Source of all values: a machine-learned model estimating the named method's output, not calculations or measurements. Some random noise has been added.

For Ag(111) deposited over 1.2e15 atoms/cm² of O on X1 oxyorthosilicate-structured La2SiO5(-101) (remark: this method failed a lab check: a work of adhesion's change between two substrates), we find the surrogate r2SCAN+rVV10 relaxed adhesion energy (work per area to split the interface, minimized over which surface keeps the impurity) to be about 0.97 J m⁻².
We consider the defect formed when the W vacancy captures a single Cr adatom in 1L-WS2, for which the surrogate HSE06 binding energy (energy released when two neutral defects form a neutral pair) is 7.1 eV.
Surrogate HSE06 | a complex of a single Ru atom replacing W and one Fe atom adsorbed on the sheet at nearest-neighbour separation in 1L-WSe2 | binding energy (drop in energy from two distant neutral defects to one neutral pair) | about 2.15 eV
Modelling the complex formed when an interstitial Al atom joins a cluster of three Ga substituted next to a vacancy in Si-I (remark: all defects neutral) with surrogate HSE06, one finds that the interstitial-to-cluster binding energy is 3.6 eV.
Surrogate HSE06 binding energy (positive if they attract) (between neutral defects) for a complex of substitutional C on the O site and substitutional Ag on the Al site in θ-Al2O3: 1.5 eV.
With surrogate r²SCAN, the interfacial dopant segregation energy for the N-on-Ge substitution at the buried interface of a-AlLaO3-covered Ge(001) (remark: an idealized interface; a learned potential made the glass) is -0.9 eV.
Here the pair binding energy for neutral pair from neutral constituents (> 0 is attractive) for Ti_Ce–Sc_i in ceria (CeO2) is given by surrogate HSE06 as 2.2 eV.
With the surrogate r²SCAN functional, the segregation energy per atom (most stable interface position minus a position inside the semiconductor) for one Sc atom in an interstitial position located at the Si(110)/Mo (bcc) boundary (remark: an idealized interface) works out to about -2.3 eV.
System: K(110) on FeB-structured TiSi(001) with 3.5 N atoms per square nanometre between them (remark: not checked against measurements); functional: surrogate r²SCAN; work of separation after relaxation: 1.0 J m⁻².
With exchange and correlation described by surrogate HSE06, the E_bind (neutral defects, positive = bound) for a defect pair of a Co substitutional on W and a Bi substitutional on Se (Co_{W}–Bi_{Se}) in 2H-WSe2 is 0.9 eV.
Here the relaxed separation work for the Rh(001)/fluorite-structured CaF2(111) junction incorporating 8.9e14 S atoms per square centimetre (remark: not checked against measurements) is given by surrogate r²SCAN as about 0.07 J m⁻².
The table lists the surrogate r²SCAN relaxed film-substrate work of separation for Ir(111) on K2NiF4-structured Sr2TiO4(001) with Cl at a dose of 1.1e15 cm^-2 trapped beneath the film (remark: not checked against measurements) as 0.5 J m⁻².
